Ga5Cu3NiPt15 (P4/mmm) by ML-r2SCAN meta-GGA → ε″ (interband, 1 eV) 49.4